Estimates from a network trained on simulations for real and hypothetical materials (not first-principles results).

compound	symmetry	case	method	remark	result
C₄PdHf₁₁O₁₆	Pm, no. 6	-	ML-HSE06	-	estimated bandgap energy 1.15 eV
TaMoN contact to 6H-SiC (000-1)	-	-	ML-r2SCAN with HSE06 band edges	this method failed a lab check	ΦBn 1.07 eV
Al₂₃Ga₃Ni₂Ag₁₂	P3, no. 143	-	ML-r2SCAN	-	bulk modulus B 98 GPa
Zr₂Ag contact to Si (111)	-	-	ML-r2SCAN with HSE06 band edges	this method failed a lab check	ΦBn 0.27 eV
Co₂Ga₃(0001) slab	P-3m1, no. 164	-	an ML model of the study of adsorption in HSE06+D4 (starting from r2SCAN+rVV10's structures)	-	E_ads(S) from HSE06+D4 -1.47 eV
amorphous Se75La22Ta3 oxide	-	-	ML-r2SCAN	a learned potential made the glass	estimated bandgap with tail states 3.27 eV
Sc₆Si	P6₃/mmc, no. 194	neutral Si vacancy, Si-rich regime	ML-r2SCAN	-	defect formation energy 3.11 eV
ThS₂I₂(001) slab	C2/m, no. 12	from the bulk band edges	ML-r2SCAN+rVV10	-	ionization potential 6.26 eV